Estimates for ideal, clean interfaces

With estimated r2SCAN+rVV10, we obtain for BaZrN2 (001)/CdO (100) a separation work of 0.97 J/m2.
Calculations on P42/mnm Ti2N(110) on Fm-3m Rh(111) with estimated r2SCAN+rVV10 yield a separation work of 5.3 J/m2.
With estimated r2SCAN+rVV10, we obtain for Cu (110)/Th2N2Te (101) (remark: this method failed a lab check: work of separation) a separation work of 1.47 J/m2.
With estimated r2SCAN+rVV10, we obtain for Mo2N (100)/Y2BiO2 (103) a separation work of 1.96 J/m2.
With estimated r2SCAN+rVV10, we obtain for R-3m PdCoO2(01-12) on Pm-3n Nb3Ge(111) a separation work of 3.38 J/m2.
Calculations on Li (110)/YbIn (111) with estimated r2SCAN+rVV10 yield a separation work of 1.66 J/m2.
With estimated r2SCAN+rVV10, we obtain for Im-3m Ta(110) on Pm-3m ScPt(110) a separation work of 3.96 J/m2.
Calculations on AgMg(110) on ZnTiO3(10−14) (ilmenite structure) with estimated r2SCAN+rVV10 (remark: this method failed a lab check: a work of adhesion's change between two substrates) yield an ideal work of separation (W_sep) of 1.11 J/m2.
Calculations on Pt2B (0001)/CoGa (110) with estimated r2SCAN+rVV10 yield a separation work of 3.43 J/m2.
With estimated r2SCAN+rVV10, we obtain for Rb2PtC2 (10-10)/MgIn2S4 (100) a separation work of 0.54 J/m2.
With estimated r2SCAN+rVV10, we obtain for MnSb (10-10)/ScGe (111) a separation work of 1.56 J/m2.
With estimated r2SCAN+rVV10, we obtain for LuRh2 (110)/cubic ZnS (110) (remark: this method failed a lab check: work of separation) a separation work of 1.83 J/m2.